# ML estimates (not first-principles results)

We ran ML-HSE06 on ZnFeP2O7 (I-4) and found that its electronic permittivity is 2.72.

When Ti4V14Pb7O40 (P-1) is calculated with ML-HSE06, the electronic permittivity is 5.58.

We ran ML-r2SCAN on Ta3VSb12O32 (P1) and found that its electronic permittivity by r2SCAN is 5.26.

When In3PSe3S4 (Cm) is calculated with ML-r2SCAN, the electronic permittivity by r2SCAN is 6.09.

We ran ML-r2SCAN and r2SCAN+rVV10 on As2Si (C2/m) and found that its electronic permittivity is 9.8.

We ran ML-r2SCAN on VCd2Ge3S11 (Pbca) and found that its electronic permittivity by r2SCAN is 5.96.

We ran ML-r2SCAN on SrCaS2 (C2/c) and found that its electronic permittivity is 4.41.

We ran ML-r2SCAN and r2SCAN+rVV10 on Sb3AsSe6 (R3m) and found that its electronic permittivity is 21.6.

We ran ML-r2SCAN on Sr2CrPaS6 (P2_1/c) and found that its electronic permittivity by r2SCAN is 7.42.

We ran ML-r2SCAN and r2SCAN+rVV10 on CaBiBS4 (C2/m) and found that its electronic permittivity is 6.27.

When CaBe5P4 (P6_3mc) is calculated with ML-HSE06, the electronic permittivity is 8.8.

We ran ML-r2SCAN on Ta2O5 (Pbam) and found that its electronic permittivity by r2SCAN is 4.73.

We ran ML-r2SCAN on Ni2Ta8O15 (C2/c) and found that its electronic permittivity by r2SCAN is 10.5.

We ran ML-HSE06 on lead nickel tungstate (Fm-3m) and found that its electronic permittivity is 5.97.

When CuAuS4 (P2_1/m) is calculated with ML-r2SCAN, the electronic permittivity is 12.8.

When Bi15PdV16O64 (Imm2) is calculated with ML-r2SCAN, the electronic permittivity by r2SCAN is 5.58.

We ran ML-r2SCAN on Ca2Ge3H2I3Cl5 (R3m) and found that its electronic permittivity by r2SCAN is 4.72.

When NaCd2BTe4 (Pmn2_1) is calculated with ML-r2SCAN, the electronic permittivity by r2SCAN is 6.87.

When AcSc5N6 (C2/m) is calculated with ML-r2SCAN, the electronic permittivity is 10.3.

We ran ML-HSE06 on Ag2MgSiSe3S (Pc) and found that its electronic permittivity is 5.50.

We ran ML-HSE06 on NaYS2 (Pmm2) and found that its electronic permittivity is 4.66.

When Ag4ZrTe4 (I-42m) is calculated with ML-HSE06, the electronic permittivity is 7.62.

We ran ML-r2SCAN and HSE06 on K2SrZn2O4 (C2/m) and found that its electronic permittivity is 3.10.

We ran ML-HSE06 on Ca3CoPdO6 (P-1) and found that its electronic permittivity is 4.76.